Output of a DFT surrogate for real and hypothetical materials (not calculations).

ML-r²SCAN+rVV10 with HSE06 band edges gives the TaN(10-11) [P-62m]/cubic CaS(100) contact (remark: this method failed a lab check) an n-SBH of 0.83 eV.
ML-r²SCAN+rVV10 with HSE06 band edges predicts that the hexagonal Pt2Si3(0001)/rhombohedral InGaZnO4(11-20) contact (remark: this method failed a lab check) has an n-SBH of -0.08 eV.